Estimates, from a fitted model

Columns: ML-estimated Debye temperature θ_D [kelvins]; ML-estimated ΔH_f [eV/atom]
LuPd2As, 210 -0.99
Cl4BaO3, 184 -0.94
MgSnB1.8Mn0.2O6, 633 -2.54
Im-3m V0.6Sc0.4, 300 0.02
MnCo0.98Fe1.02Si, 507 -0.36
NbAsO5, 444 -2.15
Si0.17Ge0.83, 391 -0.03
DyHfP, 288 -1.20
As2CuTi, 330 -0.55
Ce5TlIn2Bi8, 153 -0.76
I6Te2Zn3, 134 -0.53
SnGa13, 243 -0.04
InAsS4, 203 -0.35
Ti5Ge2Al, 467 -0.63
Cu2.93Ag0.07SbSe4, 236 -0.22
Sr2Fe3P2O2, 365 -1.58
AlGe3Hf2, 359 -0.58
Ba2ErSn4, 186 -0.71
SnCoAl3, 398 -0.31
MnIn2, 243 -0.08
FeH10I5N2O, 164 -0.52
NaCo2Sb2, 223 -0.21
ZnIn4As4Se, 240 -0.39
ZnSb2Ni2W, 299 -0.16
Mo5Co1.9B1.1, 445 -0.15
NbNi2, 402 -0.23
Co1.47Fe0.53CrGa, 392 -0.15
SrPr3Co2P5, 329 -1.23
Pa-3 Gd0.06Ru0.94S1.95, 509 -0.74
Mn0.04Co0.96, 454 0.01
Au0.58Pt0.42Te2, 185 -0.16
Ce0.91Fe3.84Ru0.16Sb11.97, 299 -0.23